Compound & Method & Remark & E$_c$ − E$_F$ at the interface [eV] \\
\hline
hexagonal NbN(10$\bar{1}$1)/K$_2$MgH$_4$(001) interface & ML-r2SCAN+rVV10 with HSE06 band edges & this method failed a lab check & 0.65 \\
Al(100)/KYS$_2$(10$\bar{1}$4) interface, lattice match 3 & ML-r2SCAN+rVV10 with HSE06 band edges & this method failed a lab check & 0.87 \\